Estimates from a network trained on simulations for real and hypothetical materials (not first-principles results)

Compound & Space group & Theory & Birefringence at long wavelengths \\
\hline
Na2MgSiO4 & C2 & ML-r²SCAN+rVV10 shifted to the HSE06 gap & 0.008 \\